Properties predicted by machine learning for possibly hypothetical materials.

Pt2Si(101)/Ag(111), fit 2 by ML-r2SCAN+rVV10 (remark: this method failed a lab check) -> separation work 2.28 J/m^2
FeAl3Si2(001)/orthorhombic BaTiO3(100) by ML-r2SCAN+rVV10 (remark: this method failed a lab check) -> separation work 2.55 J/m^2
SrMg2Bi2(10-11)/AlInP2(100) [zincblende (110)] by ML-r2SCAN+rVV10 (remark: this method failed a lab check) -> separation work 0.60 J/m^2
P2/c InNbO4(010) on F-43m AlAs(110) by ML-r2SCAN+rVV10 (remark: this method failed a lab check) -> separation work 1.21 J/m^2
Fm-3m Cu(111) on P-3m1 HfS2(0001), fit 2 by ML-r2SCAN+rVV10 (remark: this method failed a lab check) -> separation work 0.89 J/m^2
RuS2(100)/Zr3GeO8(001) by ML-r2SCAN+rVV10 (remark: this method failed a lab check) -> separation work 1.17 J/m^2
Fm-3m Au(110) on R-3m RbNdS2(10-14) by ML-r2SCAN+rVV10 (remark: this method failed a lab check) -> separation work 1.07 J/m^2
CdAs2(110)/Sb2AsS2(20-1) by ML-r2SCAN+rVV10 (remark: this method failed a lab check) -> separation work 0.49 J/m^2